Surrogate-model predictions

the ZrN(100)/TiO₂(100) [P4₂/mnm] interface was studied in surrogate r²SCAN+rVV10 (remark: this method failed a lab check: work of separation), where its work per unit area to separate the interface into two free surfaces equals 1.6 J m⁻².
Within surrogate r²SCAN+rVV10, the TiTe₂(0001)/Mo₃Ga(110) interface is found to have a work per unit area to separate the interface into two free surfaces of 2 J m⁻².
Within surrogate r²SCAN+rVV10, Pmmn CuTe(001) on P-3m1 La2O2S(01-11) (remark: this method failed a lab check: work of separation) is found to have a work per unit area to separate the interface into two free surfaces of 0.4 J m⁻².
the Ca₃V₂O₈(201)/Sr₃P₂O₈(011̄5) interface was studied in surrogate r²SCAN+rVV10, where its work per unit area to separate the interface into two free surfaces equals 1.7 J m⁻².